Output of a DFT surrogate for materials that may not exist.

Q: What does ML-r2SCAN give for nickelous sulfate in No. 11?
A: The single-crystal elastic constant C12 is 45 GPa.

Task: estimate the ML-r2SCAN+rVV10 result for the TiPtGe(110) [F-43m]/CdTe(110) [F-43m] interface.
Answer: interface dipole 0.30 eV

Q: What does ML-HSE06 give for the (110) surface plane of WNa2Cl6 in No. 12 (from the bulk band edges)?
A: The electron affinity is 4.62 eV.

Task: estimate the ML-r2SCAN+rVV10 result for RbInVSeS2 in C2/m.
Answer: atomization energy per atom 3.96 eV per atom

Task: estimate the ML-r2SCAN+U result for TiGeO4 in No. 2.
Answer: electron effective mass for density of states calculations 4.8 m₀

Task: estimate the ML-r2SCAN result for HfNi5 in F-43m.
Answer: ρλ 15.4 ×10⁻¹⁶ Ω m²

Task: estimate the ML-r2SCAN+rVV10 and r2SCAN result for Ca3Ba3As4P2 in No. 189.
Answer: maximum effective transverse piezoelectric stress constant of a clamped thin film 0.102 C/m2

Task: estimate the ML-r2SCAN+rVV10 result for the TaB2(0001) [P6/mmm]/TiRe(110) [Pm-3m] interface.
Answer: shortest nearest-neighbor distance across the interface 2.53 Å

Task: estimate the ML-r2SCAN+U result for Sr2Fe22O33 in P1.
Answer: Poisson coefficient 0.322

Q: What does ML-r2SCAN+rVV10, against HSE06's band edges give for a Tm-for-Te substitution in Zn2HgMg2Te5 in No. 9 (remark: 4f levels left out)?
A: The deepest defect level measured from the nearest band edge is 0.83 eV.

Task: estimate the ML-HSE06 result for Mg2BeSeO6 in P1.
Answer: electronic polarizability 9.3 Å³ per formula unit

Q: What does ML-r2SCAN give for Ru5Sc in No. 18?
A: The 450 nm reflectance is 67.3 %.

Task: estimate the ML-r2SCAN result for GaGd2LaF12 in No. 65.
Answer: highest infrared-active longitudinal optical mode frequency 577 1/cm

Task: estimate the ML-r2SCAN shifted to the HSE06 gap result for GdSr2SbO6 in No. 148.
Answer: photon energy hν at the 1 per micron onset of direct absorption 6.02 eV

Q: What does ML-r2SCAN+rVV10 give for the InS(010) [Pnnm]/FeSe2(001) [Pnnm] interface?
A: The interface dipole is 1.11 eV.

Task: estimate the ML-r2SCAN result for C15H16N4O2 in No. 9.
Answer: max. coupling kt² 1.16 %